Values estimated by a neural network:

stannite-type Cu₂HgSnTe₄, neutral vacant Hg site, Hg-rich | ML-r2SCAN+rVV10 | formation enthalpy 0.68 eV
Li₃Sc₂Cr₃SeO₆ (P4₂/mmc, tetragonal), neutral vacant O site, O-rich | ML-DFT-r2SCAN | formation enthalpy 5.83 eV
Y3Zr2ZnFe9Au (P-3m1), neutral Fe vacancy, Fe-rich | ML-DFT-r2SCAN | formation enthalpy 1.55 eV
Mg2ZrN2 (P-3m1), neutral N vacancy, N-rich | ML-r2SCAN+rVV10 | formation enthalpy 4.02 eV
NiTa₂O₆ (P4₂/mnm, tetragonal), neutral vacant Ni site, Ni-rich | ML-DFT-r2SCAN | formation enthalpy 4.99 eV
SnRuSi (P6̄2m, hexagonal), neutral vacant Ru site, Ru-rich | ML-DFT-r2SCAN | formation enthalpy 1.93 eV
ZrPd4Ga (P-3), neutral Pd vacancy, Pd-rich | ML-DFT-r2SCAN | formation enthalpy 1.40 eV
Th₃In₅ (Cmcm, orthorhombic), neutral vacant In site, In-rich | ML-DFT-r2SCAN | formation enthalpy 1.46 eV